Machine-learning estimates, not calculations

1. Fm-3m ZrB12(100) on Fm-3m NaF(100): estimated r²SCAN+rVV10 (remark: this method failed a lab check: work of separation) work of separation W$_{sep}$ 0.46 J m-2
2. cubic ScF$_3$(110) grown on vacancy-ordered double perovskite Cs$_2$ZrCl$_6$(110): estimated r²SCAN+rVV10 work of separation W$_{sep}$ 0.31 J m-2